Estimated by a model fitted to DFT

[surrogate r2SCAN+rVV10] film of fcc Al(100) on hexagonal Tc(10-10): work of separation W_sep = 4.24 J/m^2
[surrogate r2SCAN+rVV10] film of fcc Al(111) on cubic SrHg(111): work of separation W_sep = 1.45 J/m^2